Calculated results with some random noise added

Calculations on interstitial F next to interstitial O in 4H-SiC with approximate HSE06 yield a ε(+1/-1) measured down from the conduction band edge of 2.65 eV.